Rough figures, taken from calculations and perturbed at random.

At the approximate HSE06 level, the binding energy of the complex for Al_Hf^{-1} + Zr_Hf^{0} ⇌ (Al_Hf–Zr_Hf)^{-1} (> 0 is attractive) for the aluminum–zirconium complex (Al_Hf–Zr_Hf) in o-HfO2 (Pca21, orthorhombic) is 0.08 eV.
System: monolayer h-BN on TiN(100); functional: approximate r2SCAN+rVV10; unrelaxed work of separation W_sep: about 0.23 J/m^2.
Based on approximate r2SCAN, the unrelaxed work of separation for PbTc on amorphous ZrO2 (remark: a learned potential made the glass) is estimated at about 0.0 J/m^2.
The approximate r2SCAN prediction for the trap level E_t − E_v (-3/-2) of the boron–vacancy complex (B_C–V_C) in diamond (C) (remark: B_C–v_C(-3) may not be converged) is about 4.2 eV.
Question: For C migration by the interstitial mechanism in Y3Al5O12 (Ia-3d, garnet, charge -2), what is the 3D migration barrier in approximate r2SCAN? Answer: 1.31 eV.
